Estimates for ideal, clean interfaces

cubic MgAg(100)/hexagonal AcCl₃(10-10) | ML-r2SCAN+rVV10 (remark: this method failed a lab check: work of separation) | ideal work of separation: 0.28 J m⁻²
tetragonal Sn(100)/tetragonal AgAlS₂(103) | ML-r2SCAN+rVV10 (remark: this method failed a lab check: work of separation) | ideal work of separation: 0.63 J m⁻²
Sr(001)/TaB(111) (CrB structure) interface | ML-r2SCAN+rVV10 (remark: this method has passed no lab check, and failed one on pairs that react) | ideal work of separation: 1.84 J m⁻²
chalcopyrite AgAlTe₂(110)/trigonal HfS₂(0001) | ML-r2SCAN+rVV10 | ideal work of separation: 0.17 J m⁻²